# ML estimates for known or invented materials (not simulated directly)

YRuSi in P4/nmm, #129 was studied in ML-r2SCAN, where its average sound velocity equals 3.5 km s⁻¹.